Machine-learning estimates (not first-principles results):

Q: What does ML-r2SCAN+rVV10 give for Ba2Bi2O2Te3 (C2/m, #12)?
A: The stiffness matrix element C66 is 22.1 GPa.